# Properties predicted by machine learning for real and hypothetical materials (not simulated directly)

[ML-r²SCAN] MgZnS2 in P3m1, #156, at 300 kelvin: 50% thermal conductivity accumulation frequency = 57.7 1/cm
[ML-r²SCAN+rVV10] C18H12I2O2 in P-1, #2: valence band DOS mass = 5.2 mₑ